crystal; functional; areal energy density of the interface [J/m2]
ZrSi/InAlAs2(001) Schottky contact; ML-r2SCAN; 0.6
YSe on ZnS(110); ML-r2SCAN; -0.9
YIr2/GaAs(100) Schottky contact; ML-r2SCAN; 0.4
Rh2Ge/ZnS(110) Schottky contact; ML-r2SCAN; 1.2
Ti2N/GaN(0001) Schottky contact; ML-r2SCAN; -0.1
NiB/α-Ga2O3(0001) Schottky contact; ML-r2SCAN; 0.8
ScB12/CdSe(10-10) Schottky contact; ML-r2SCAN; 1.5
Au3Zn/BeTe(001) Schottky contact; ML-r2SCAN; 0.6
TiIr on InGaAs2(001); ML-r2SCAN; 0.7
NbC/ZnTe(001) Schottky contact; ML-r2SCAN; 1.0
TaMoN/AlN(0001) Schottky contact; ML-r2SCAN; 0.6
W2B on BAs(110); ML-r2SCAN; 2.3